These calculated values have been blurred a little, so none is exact

Within approximate HSE06, Si substituting for Hf in hafnon, HfSiO4 (remark: the host may rearrange around Si_Hf(+2)) is found to have a transition level above valence band (+2/+1) of 0.13 eV.

Within approximate HSE06, the Sc_Hf-Si_Hf pair in polar orthorhombic HfO2 is found to have a 0/-1 ionization level above the VBM of 1.16 eV.

Within approximate HSE06, Sr on La's site next to a vacancy of La in hexagonal La2O3 [P-3m1] (remark: the host may rearrange around Sr_La–v_La(0); the host may rearrange around Sr_La–v_La(-2)) is found to have a transition level for 0/-2 relative to the VBM of 1.18 eV.

Within approximate HSE06, a complex of B replacing an Al atom and Mg in place of one Al atom in wurtzite AlN is found to have a thermodynamic 0/-1 level above the valence band of 1.18 eV.